Estimated by a model fitted to DFT

surrogate HSE06 gives an extra Cr atom between lattice sites and Sc occupying one Hf site side by side in monoclinic HfO2 (remark: shallow levels aren't counted) a +3/+2 level relative to the VBM of 1.38 eV. estimated HSE06 gives the nearest-neighbour pair of one K atom in place of a host Si atom and B occupying one Ge site in SiGe, ordered as zinc blende (the real alloy is random) a binding energy of the neutral pair of 1.41 eV. surrogate r2SCAN predicts that Re_Ir bound to a nearest-neighbour Ir vacancy in Ir in Fm-3m (fcc) has an energy barrier for diffusion (excluding formation) of 2.59 eV. estimated HSE06 gives Y at a site normally held by W immediately neighbouring an extra Li atom between lattice sites in bulk 2H-WS2 a binding energy (Fermi level at the conduction band's bottom) of 1.01 eV. estimated HSE06 predicts that an Ag_Zr substitution next to a H atom at an interstitial site in Hf0.5Zr0.5O2 in hafnia's polar orthorhombic form, with Hf and Zr in alternate (001) planes has a binding energy (positive if they attract) (between neutral defects) of 5.16 eV. ML-estimated hybrid DFT (HSE06) gives a pair made of vanadium at the Si position and Cl at an interstitial site in 4H-SiC (remark: shallow levels aren't counted) a transition level ε(0/2-) measured from the VBM of 2.86 eV. surrogate HSE06 gives a complex of a single Zn atom replacing Ge and the Zn_Ge substitutional defect at nearest-neighbour separation in germanium a charge-neutral pair binding energy of -0.11 eV. ML-estimated HSE06 predicts that C on Al's site next to La on Al's site in zinc-blende AlAs has a binding energy (positive if they attract) (Fermi level at the conduction band's bottom) of 0.66 eV. surrogate r2SCAN predicts that C(P) diffusing via V(P) in charge state -2 in GaP (zinc-blende) has an activation energy for migration of 2.68 eV. ML-predicted HSE06 predicts that Sb_Cd bound to a nearest-neighbour Cd vacancy carrying total charge -1 in zinc-blende CdTe has a diffusion barrier of 1.47 eV. ML-r2SCAN gives Ge migration by the interstitial mechanism in GaN in P63mc (wurtzite, charge 0) a diffusion barrier of 1.12 eV. surrogate HSE06 predicts that S substituting for O adjacent to the K interstitial in bixbyite In2O3 in Ia-3 has a fixed-charge binding energy for S_O(+2) + K_i(+1) → S_O–K_i(+3) of -0.54 eV. ML-predicted HSE06 predicts that boron substituting for aluminum next to tungsten in place of one aluminum atom in wurtzite AlN (remark: shallow levels aren't counted) has a transition level above valence band (+3/+2) of 1.65 eV. surrogate HSE06 gives the Y_Si-V_O complex in α-quartz SiO2 in P3221 an association energy for Y_Si(-1) + v_O(+2) → Y_Si–v_O(+1) of 4.91 eV. surrogate HSE06 gives Lu on In's site next to Sn on In's site in zinc-blende InP an energy gain upon Lu_In(0) + Sn_In(+1) → Lu_In–Sn_In(+1) of -0.01 eV. ML-estimated HSE06 predicts that interstitial Be beside Ca replacing a Mo atom in molybdenite (MoS2) in P63/mmc has a binding energy (attraction positive) for Ca_Mo(-2) + Be_i(+2) → Ca_Mo–Be_i(0) of 2.15 eV.